Values estimated by a neural network.

* ZrSe₂ monolayer in contact with Tl(0001): ML-r2SCAN+rVV10 unrelaxed separation energy per unit area 0.62 J/m2
* ZrS₃ monolayer in contact with Re(0001): ML-r2SCAN+rVV10 unrelaxed separation energy per unit area 3.40 J/m2
* WSi₂N₄ monolayer in contact with Ag(110): ML-r2SCAN+rVV10 unrelaxed separation energy per unit area 0.43 J/m2
* MoSSe monolayer (Se side down) in contact with ZrSiS: ML-r2SCAN+rVV10 unrelaxed separation energy per unit area 0.30 J/m2
* arsenene monolayer in contact with Ti(0001): ML-r2SCAN+rVV10 unrelaxed separation energy per unit area 4.20 J/m2
* α-In₂Se₃ monolayer (octahedral In down) in contact with Ag(111): ML-r2SCAN+rVV10 unrelaxed separation energy per unit area 0.87 J/m2
* monolayer Bi2Se3 on ZrC(100): ML-r2SCAN+rVV10 unrelaxed separation energy per unit area 0.57 J/m2
* MoSe₂ monolayer in contact with MoSi₂(110): ML-r2SCAN+rVV10 unrelaxed separation energy per unit area 0.78 J/m2